Estimates from a network trained on simulations for real and hypothetical materials.

[ML-r2SCAN+rVV10] triclinic Ag7At3GdPo14Sc7 in P1: electron band mass = 0.93 m0
[ML-r2SCAN meta-GGA] Sr2NBr in R-3m, (0001) surface: surface energy σ = 0.51 J m-2
[ML-r2SCAN meta-GGA] monoclinic Be3O5Si in P2_1, neutral O monovacancy, O-rich: ΔEf = 6.68 eV
[ML-r2SCAN meta-GGA] hexagonal Ca2Ge3Mg6 in P-62m: plasma frequency = 2.56 eV